Estimates from a network trained on simulations.

| Crystal | Space group | Theory | dip reflectivity R$_{dip}$ [%] |
|---|---|---|---|
| La$_{3}$PtSn$_{2}$In$_{3}$ | P-62m, hexagonal | ML-DFT (r2SCAN) | 48.7 |
| EuY$_{6}$Ga$_{13}$ | R3m, rhombohedral | ML-DFT (r2SCAN) | 51.8 |
| CaNi$_{2}$Sn | R-3m, rhombohedral | ML-DFT (r2SCAN) | 42.1 |
| VRh$_{4}$B$_{4}$ | P4$_{2}$/nmc, tetragonal | ML-DFT (r2SCAN) | 51.9 |
| PbLa$_{4}$Se$_{5}$ | I4/m, tetragonal | ML-r2SCAN+rVV10 | 15.4 |
| Ba$_{4}$TiNb$_{9}$O$_{18}$ | P4/mmm, tetragonal | ML-DFT (r2SCAN) | 25.5 |
| Ca$_{5}$RhPt$_{4}$ | P4/mmm, tetragonal | ML-DFT (r2SCAN) | 51.0 |
| FePd$_{4}$Pt$_{5}$ | Cmmm, orthorhombic | ML-DFT (r2SCAN) | 66.2 |